ML-r2SCAN+rVV10 with HSE06 band edges gives an Al dopant on an As site in potassium iron arsenide KFeAs (P4/nmm, #129) (remark: further charges may be stable) a trap level Et − Ev (0/-) of 0.61 eV.
ML-HSE06 predicts that a Si dopant on a P site in indium gallium phosphide In3GaP4 (P-43m, #215) (remark: further charges may be stable) has a trap level Et − Ev (0/-) of 0.17 eV.